{"compound": "amorphous Ti22.3Al7.1Ta4.4O66.2", "method": "ML-r2SCAN with HSE06's shift", "remark": "a learned potential made the glass; this method failed a lab check", "estimated E_Tauc [eV]": 4.13}
{"compound": "MgZrBr6(0001) surface", "space_group": "P-31c, No. 163", "method": "ML-r2SCAN+rVV10", "surface energy γ [J m-2]": 0.09}
{"compound": "Bi4Se3(0001)/YOF(0001) stack", "method": "ML-r2SCAN+rVV10 with HSE06 band edges", "remark": "this method failed a lab check", "φ_Bn [eV]": 3.53}
{"compound": "Sr2AgAu3", "space_group": "Cm, No. 8", "method": "ML-DFT-r2SCAN", "estimated energy band gap [eV]": 0.00}